Estimates from a network trained on simulations for real and hypothetical materials (not first-principles results)

We ran ML-DD-r²SCANH on Na$_{3}$HoP$_{2}$ (#164) (remark: 4f levels left out) and found that its predicted energy band gap is 1.40 eV.

When Rb$_{2}$Re$_{5}$Hg$_{3}$S$_{12}$O$_{8}$ (#160) is calculated with an ML model of an optimally tuned hybrid with spin-orbit coupling, the predicted energy band gap is 2.96 eV.

When MgCo$_{4}$(As$_{2}$O$_{7}$)$_{4}$ (#2) is calculated with ML-HSE06, the predicted energy band gap is 2.30 eV.

When BiPdTaO$_{6}$ (#163) is calculated with ML-HSE06, the predicted energy band gap is 2.04 eV.

We ran ML-HSE06 on PtSeS (#12) and found that its predicted energy band gap is 1.30 eV.

We ran ML-HSE06 on Zn5SeTe4 (I-4) and found that its predicted energy band gap is 2.22 eV.

We ran ML-HSE06 on LuGeO$_{3}$I (#12) and found that its predicted energy band gap is 3.58 eV.

We ran ML-HSE06 on Li2UGeO6 (P42/m) and found that its predicted energy band gap is 4.34 eV.

When LaPSe (#11) is calculated with ML-HSE06, the predicted energy band gap is 0.43 eV.

When C$_{17}$H$_{14}$ClNO$_{2}$ (#2) is calculated with ML-HSE06, the predicted energy band gap is 3.49 eV.

When PbH$_{2}$Cl$_{2}$ (#166) is calculated with ML-HSE06, the predicted energy band gap is 3.96 eV.

We ran ML-HSE06 on K$_{2}$GeCl$_{2}$F$_{2}$ (#139) and found that its predicted energy band gap is 3.52 eV.